Machine-learning estimates, not calculations

1. wurtzite GaN, Cu interstitial beside a C atom occupying a N site: ML-HSE06 stabilization energy of the pair in C_N(0) + Cu_i(+1) → C_N–Cu_i(+1) 1.3 eV
2. 4H-SiC, As_Si bound to a nearest-neighbour Si vacancy [-1]: surrogate r2SCAN migration enthalpy 4.16 eV
3. monoclinic HfO2, substitutional Sc on the Hf site adjacent to substitutional Ta on the Hf site: ML-predicted HSE06 pair binding energy at total charge -2 -0.15 eV
4. ZrO2, +3 state of Ga on interstitial sites, tetragonal: estimated r2SCAN energy barrier for diffusion (excluding formation) 1.99 eV